Estimated by a model fitted to DFT

formula; functional; remark; W_sep [J m⁻²]
P63/mmc Ti3AlC2(0001) on Pm-3m MgAu(110); estimated r2SCAN+rVV10; -; 3.3
film of silver(111) on CrB-type niobium monoboride (111); estimated r2SCAN+rVV10; this method has passed no lab check, and failed one on pairs that react; 2.5
tetragonal neodymium oxytelluride (103)/cubic zinc diselenide (110); estimated r2SCAN+rVV10; -; 0.9
cubic HfW₂(111)/cubic LaRu₂(111); estimated r2SCAN+rVV10; -; 5.2